{"compound": "non-crystalline FeNbSi (atomic ratio Fe:Nb:Si = 70:11:19)", "method": "ML-r2SCAN", "remark": "a learned potential made the glass", "density [g/cm³]": 7.22}